Estimates, from a fitted model

# ML-estimated fusion temperature [K]; ML-estimated formation enthalpy [eV/atom]; ML-estimated Debye temperature [K]
K3As2I9 (P-3m1): 720 -0.80 122
BaNdSi2S6: 1421 -1.63 269
K6La2CdBr14: 849 -2.01 152
HfPdC: 2331 -0.78 369
DyCuNi: 1171 -0.31 244
Zn2CuCl6: 648 -1.19 189
Cd0.93Zn0.07As2: 898 -0.09 217
Tm26Fe8Si9: 1485 -0.55 244